Tl2Ni3F8 (thallium nickel fluoride) [R-3m], (11-26) slab by ML-r2SCAN+U => surface energy 0.4 J/m2
Y6PSe2S3 [P2221] by ML-r2SCAN => bulk modulus 87 GPa
Al0.5625Ga0.4375As0.6875P0.3125/GaAs0.75P0.25 on InAs0.5625P0.4375(110) by ML-HSE06+SOC (remark: this method failed a lab check) => electron barrier from the first layer into the second -0.4 eV
InxAl1−xP (x = 0.3125)/ZnSe1−xTex (x = 0.5625) heterojunction on InP(001) by ML-HSE06+SOC (remark: this method failed a lab check) => hole barrier from the first layer into the second -0.3 eV
Lu2Be2GeO7 [P-42_1m], (101) slab by ML-r2SCAN => surface energy 1.5 J/m2
ThAg2 [P6/mmm] by ML-r2SCAN => bulk modulus 91 GPa
Fm-3m SnF3(100) on P42/mnm GeO2(100) by ML-r2SCAN+rVV10 with HSE06 band edges => valence offset (film less substrate) 1.3 eV
V3ZnBr4F5 [Cmce] by ML-r2SCAN+U and HSE06 => electronic permittivity 3.1
BeAl3SiN5 [I-4] by ML-r2SCAN => electronic permittivity by r2SCAN 4.3
hexagonal AlN(0001)A on top of rhombohedral SrCN2(01-12) by ML-r2SCAN+rVV10 (remark: this method failed a lab check) => work of separation 1.6 J/m²
TiGa4Al intermetallic [I4/mcm], (100) slab by ML-r2SCAN => work function 4.3 eV
Li3Mo21W7Au4 intermetallic [Cmcm], (001) slab by ML-r2SCAN => work function 3.8 eV
SiO2/HfO2 (amorphous, oxide dipole layer with Sn/B = 75/25) by ML-r2SCAN (remark: a learned potential made the glass; this method failed a lab check; the HfO2 is largely crystalline) => threshold shift -0.04 V
Sc3Ga5 [Fm-3m] by ML-r2SCAN+rVV10 => predicted band gap 0.0 eV
YBe3V3Bi2O15 [P-1] by ML-r2SCAN => hole mass 4 m_e
InSb/InxGa1−xSb (x = 0.125) heterojunction on InP(001) by ML-HSE06+SOC (remark: this method failed a lab check) => electron barrier from the first layer into the second 0.4 eV